Pm-3m FeNi3(100) on P42/mnm MgF2(100), fit 2
functional: ML-r²SCAN+rVV10 with HSE06 band edges
remark: this method failed a lab check
Φ$_{Bn}$: 2.74 eV